In place of calculations or measurements, all entries below give a machine-learned model's estimate of what the named method would yield. Some random noise has been added.

Method: ML-predicted r2SCAN; property: interface segregation energy (lowest-energy interface site minus semiconductor bulk site); structure: a substitutional C atom at an interface site in the CaGe/Si(110) stack (remark: an idealized interface); value: -0.4 eV.
Here the solute segregation energy (energy with the dopant at its preferred interface site less that with it in the semiconductor) for the Zn_i defect placed at the amorphous TiO2-on-Si(001) interface (remark: an idealized interface; a learned potential made the glass) is given by ML-predicted r2SCAN as -1.08 eV.
Property: solute segregation energy (energy with the dopant at its preferred interface site less that with it in the semiconductor); system: interstitial Pd at the interface of Si(111) with an overlayer of V3Ge (remark: an idealized interface); ML-predicted r2SCAN value: -1.4 eV.
In the ML-predicted r2SCAN description of In on the Ge sublattice at the Ni3Si (Cu3Au type)/Ge(111) interface (remark: an idealized interface), the dopant segregation energy (best interface site relative to the semiconductor interior, negative if the interface is preferred) is -0.67 eV.
Q: What is the ML-predicted r2SCAN best-site segregation energy (interface minus semiconductor interior) for one Ta atom in an interstitial position sitting between the alpha-FeSi2 film and the Ge(001) surface (remark: an idealized interface)? A: -4.0 eV.
In the ML-predicted r2SCAN description of a single P atom replacing Ge at the buried interface of amorphous La2O3-covered Ge(001) (remark: an idealized interface; a learned potential made the glass), the segregation energy (dopant energy at the best interface site minus that inside the semiconductor) is about -1.9 eV.
The predicted segregation energy per atom (most stable interface position minus a position inside the semiconductor) for the PtPb4/Ge(111) interface with an extra Pd atom between lattice sites (remark: an idealized interface), using ML-predicted r2SCAN, is -1.8 eV.
In the case of TaGe2 (CrSi2 type) on Si(001) with substitutional P on the Si site at the interface (remark: an idealized interface), the interface segregation energy (referenced to the dopant inside the semiconductor, negative if the best interface site attracts it) from ML-predicted r2SCAN is -1.09 eV.
At the ML-predicted r2SCAN level, the segregation energy per dopant atom for AuCu on Si(001) with interstitial O at the interface (remark: an idealized interface) is -0.5 eV.
ML-predicted r2SCAN interfacial dopant segregation energy for Be on the Si sublattice at the interface of amorphous La2O3 on Si(001) (remark: an idealized interface; a learned potential made the glass): about -0.93 eV.
In ML-predicted r2SCAN, the interfacial segregation energy (energy at the preferred interface site, taking the semiconductor interior as zero) associated with the Se_Ge substitutional defect at the interface of Ge(110) with an overlayer of NbGe2 (remark: an idealized interface) is about -2.4 eV.
At the ML-predicted r2SCAN level, the interfacial segregation energy for B at a site normally held by Si at the buried interface of Zn-covered Si(001) (remark: an idealized interface) is about -0.7 eV.
If you need the dopant segregation energy (positive if the dopant prefers the semiconductor interior to every interface site) for a substitutional Sb atom at the interface between LaCu2 and Si(001) (remark: an idealized interface), ML-predicted r2SCAN gives -1.5 eV.
For a single Sn atom replacing Si sitting between the amorphous Sc0.9Al0.1O1.5 film and the Si(001) surface (remark: an idealized interface; a learned potential made the glass), we find the ML-predicted r2SCAN interfacial segregation energy (energy at the preferred interface site, taking the semiconductor interior as zero) to be -0.22 eV.
The best-site segregation energy that ML-predicted r2SCAN assigns to Na at an interstitial site at the boundary between Ge(111) and a film of Hf5Ge3 (remark: an idealized interface) is about -0.7 eV.
[ML-predicted r2SCAN] The segregation energy for the YC2/Si(110) heterointerface hosting Fe at an interstitial site (remark: an idealized interface) is -2.1 eV.
At the ML-predicted r2SCAN level, the segregation energy per atom (most stable interface position minus a position inside the semiconductor) for Au (fcc) on Si(111) with one Al atom in place of a host Si atom at the interface (remark: an idealized interface) is -2.0 eV.
